Neural-network predictions for materials that may not exist (not calculations):

Compound & Space group & Theory & HSE06-D4 E$_{ad}$ of H [eV] \\
\hline
K$_{2}$VSbSe$_{2}$S$_{3}$(010) slab & Ama2 & an ML model of the study of adsorption in HSE06+D4 (starting from r²SCAN+rVV10's structures) & 0.03 \\